ML estimates for known or invented materials:

With ML-r2SCAN+rVV10, we obtain for Al(001) bonded to YAlO3(100) (orthorhombic perovskite type) (remark: this method failed a lab check) a separation work of 1.30 J/m².
Calculations on Fe(110) on Al-ended Ta2AlC(0001) (211 MAX structure) with ML-r2SCAN+rVV10 (remark: this method failed a lab check) yield a separation work of 4.11 J/m².